Machine-learning estimates, not calculations

compound	theory	remark	work of separation [J/m²]
cesium tellurium bromide (111) on top of CuPN2 (100)	estimated r2SCAN+rVV10	-	0.5
Cmcm BaPd(010) on F-43m HfPdSn(110)	estimated r2SCAN+rVV10	this method failed a lab check: work of separation	1.8
I4/mmm ZrAl3(001) on Pm-3m YPt3(100)	estimated r2SCAN+rVV10	-	6
scandium monosulfide (100) on top of Hf3Ge (100)	estimated r2SCAN+rVV10	-	2.3
Fd-3m HfW2(100) on Pnma TiSi(110)	estimated r2SCAN+rVV10	-	4.3
CuAl (11-2) on top of calcium chloride (100)	estimated r2SCAN+rVV10	this method failed a lab check: work of separation	0.5
zirconium monogermanide (001) on top of strontium fluoride (111)	estimated r2SCAN+rVV10	this method failed a lab check: work of separation	0.9
tin telluride (111) on top of sodium lutetium sulfide (0001)	estimated r2SCAN+rVV10	-	0.6